ML estimates:

Calculations on HfRu₆Ga₅ (space group Cmmm) with ML-r²SCAN yield a Debye-averaged speed of sound of 3.35 km s⁻¹.